Estimates, from a fitted model

For each compound: ML-estimated band gap [eV]; ML-estimated Debye temperature [kelvin]; ML-estimated atomic volume [Å³]; ML-estimated polycrystalline shear modulus [GPa]; ML-estimated thermal conductivity κ [W m⁻¹ K⁻¹]
Yb2Cd0.8Zn0.2S4, 2.47, 240, 24, 24.0, 2.2
Sn2ZnLi2S6, 2.91, 270, 22, 18.6, 2.0
SiSeS, 2.61, 190, 26, 8.4, 4.6
SmLiCs2Cl6, 6.93, 190, 30, 11.7, 0.64
Na6PtC4O6, 3.04, 320, 14.6, 16.9, 1.8
Ca0.95Pb0.05Br2, 5.73, 180, 33, 9.8, 1.3
rhombohedral GaSc3O6 (space group R-3), 5.75, 660, 11.3, 89, 9
Ga2GeTe2.88S0.12, 0.93, 200, 29, 17.7, 1.5